# Learned estimates of DFT results for known or invented materials

ML-DFT (r2SCAN) predicts that Na3Ca2Co3N3 (space group P-62m) has a largest sphere-integrated spin magnetic moment of 1.48 Bohr magnetons.